Neural-network predictions (not first-principles results).

crystal; symmetry; case; theory; remark; result
Sr5Si2As6; Pbam; Sr migration by the vacancy mechanism, charge: 2, path: the easiest; ML-r2SCAN+rVV10 on a learned potential's paths; -; Em 0.71 eV
Y₂NiZn₅; Cmcm, no. 63; (010) surface; ML-GGA-PBEsol; -; work function 3.50 eV
PbCuAsF; P4/nmm, no. 129; -; ML-HSE; -; estimated bandgap 0.00 eV
SnIr₂Al₄; Immm, no. 71; -; ML-r²SCAN; -; bulk elastic modulus 137 GPa
Eu₄Ta₃Nb₄Ga₃O₂₆; P1, no. 1; -; ML-HSE; -; E_form -2.85 eV per atom
Ca₂Si₅N₈; Pmn2₁, no. 31; native Si interstitial (Siᵢ); ML-HSE; further charges may be stable; transition level ε(0/+1) measured from the VBM 3.20 eV
amorphous ZrO₂–Ta₂O₅ (93 mol% ZrO₂, 7 mol% Ta₂O₅); -; -; ML-r2SCAN+rVV10; a learned potential made the glass; tensile modulus 135 GPa
PaB2C; Pmma; -; ML-r²SCAN; -; plasma frequency 3.77 eV
Ag₂ZnBi₂S₅; Cm, no. 8; (010) surface; ML-RPBE; -; adsorption energy of atomic hydrogen at the GGA-RPBE level 0.53 eV
BaTi₀.₇₅Ge₀.₂₅O₃/Ba₀.₅Pb₀.₅TiO₃ heterojunction, strained to SrTiO₃ (001); -; -; an ML model of a dielectric-dependent hybrid + spin-orbit coupling; this method failed a lab check; valence band offset Ev(BaTi₀.₇₅Ge₀.₂₅O₃) − Ev(Ba₀.₅Pb₀.₅TiO₃) -0.90 eV
Sr2In2Ge3; C2/m; -; ML-r²SCAN; -; estimated bandgap 0.00 eV
C₂₀H₁₃IO₂S; P1̄, no. 2; at T = 300 K; ML-r²SCAN; -; lattice thermal conductivity κl in the absence of isotopic disorder 1.37 W/(m K)
GaAs₀.₅P₀.₅/Cd₀.₈₁₂₅Mg₀.₁₈₇₅S heterojunction, strained to GaAs (110); -; -; ML-HSE06 + spin-orbit coupling; this method failed a lab check; conduction band offset Ec(Cd₀.₈₁₂₅Mg₀.₁₈₇₅S) − Ec(GaAs₀.₅P₀.₅) -0.56 eV
BL NaInI₄O₁₂; -; -; ML-r2SCAN+rVV10; this method failed a lab check; energy per unit area required to separate the layers 0.756 J/m²
amorphous Ag₁₄As₂₃Se₆₃ (at.%); -; -; ML-r2SCAN with HSE06's shift; "a learned potential made the glass; this method failed a lab check"; estimated Tauc gap 1.08 eV
amorphous Ga₄₃Sb₁₀Te₂₇Se₂₀ (at.%); -; -; an ML model of a learned potential; -; ρ_mass 5.04 g cm⁻³
LiIn₂SbTe₂; I4̄m2, no. 119; (001) surface; ML-r2SCAN+rVV10; -; valence band maximum below the vacuum level 4.49 eV
Cs2NpO2Br4; C2/m; -; ML-r2SCAN+rVV10; -; bulk elastic modulus 15.4 GPa
Zn₃BeSeTe₃; R3m, no. 160; -; ML-r2SCAN+rVV10; -; bulk elastic modulus 57 GPa
Zn₆MnO₈; Fm3̄m, no. 225; -; ML-r²SCAN; -; bulk elastic modulus 173 GPa
amorphous B₀.₇₃La₀.₁₅Ta₀.₁₂O₁.₅N₀.₀₈; -; -; ML-r2SCAN+rVV10; a learned potential made the glass; mass density ρm 3.95 g cm⁻³
Ba₈AgP₅; P1, no. 1; -; ML-r2SCAN+rVV10; -; conduction-band effective mass 1.77 m₀
Mn₂ZrTiO₆; Fm3̄m, no. 225; V_Mn migration, ion charge: 2, path: the easiest; ML-r2SCAN on a learned potential's paths; -; Em 1.39 eV
PdSb32O47; P1; -; ML-r²SCAN; -; effective mass (holes) 13.6 m₀